Throughout this document, values are a machine-learned model's estimates of what the named functional would produce, not calculations or measurements. Some random noise has been added.

In ML-HSE06, the neutral binding energy (referenced to the two isolated neutral defects, positive if pairing is favoured) associated with one Ru atom in place of a host Si atom and a single Ru interstitial in adjacent positions in the Si lattice is 2.1 eV.
The ML-HSE06 data give the pair dissociation energy (energy needed to split the neutral pair into isolated neutral defects) for the nearest-neighbour configuration of the Mo interstitial and a single Ta interstitial in Ge as 1.58 eV.
For a system consisting of a complex of a single Ru interstitial and an interstitial vanadium atom at nearest-neighbour separation in Ge (Fd-3m), the ML-HSE06 binding energy (separated minus paired, all defects neutral) is 1.5 eV.
ML-HSE06 sequential binding energy (energy with which the preformed neutral cluster holds one further neutral interstitial) for a dopant-vacancy complex of composition Zn4V in germanium with the Ni interstitial attached: 1.45 eV.
For a system consisting of a vacancy whose nearest neighbours include two N and one Sn in Si, the ML-HSE06 vacancy-dopant cluster binding energy (amount by which the neutral cluster lies below all its isolated neutral parts) is 5.71 eV.
Question: For Ba on the Ge sublattice and W on a host lattice site side by side in Ge (remark: all defects neutral), what is the defect-pair binding energy in ML-HSE06? Answer: 1.7 eV.
Density functional theory with ML-HSE06 puts the interstitial detachment energy (cost of moving the added interstitial far from the cluster, all species neutral) for interstitial Li bound to a single Ge3V defect in silicon at 1.6 eV.
